1. CdP2 (Pna21), O on P's site: ML-r²SCAN with HSE06 band edges (remark: further charges may be stable) donor level (0/+) above E_v 1.03 eV
2. AgAlSe4Sn (I-4), Co substitutional on Sn (Co_Sn): ML-r²SCAN+rVV10 with HSE06 band edges (remark: further charges may be stable) donor level (0/+) above E_v 0.27 eV